ML-r²SCAN gives BaIn2SiS6 (space group P1) a hole mass of 1.91 m_e.
ML-r2SCAN+rVV10 predicts that an IrSi (011)/Ca4As2O (001) stack (remark: this method failed a lab check) has a work of separation of 1.39 J/m².
ML-r²SCAN gives La2AgPt3Zn4 (space group P-4m2) a bulk modulus of 107 GPa.
ML-r²SCAN gives amorphous aluminum titanium oxynitride (Ti/(Al+Ti) = 0.09, N/(N+O) = 0.22) (remark: a learned potential made the glass) a formation energy of -2.65 eV/atom.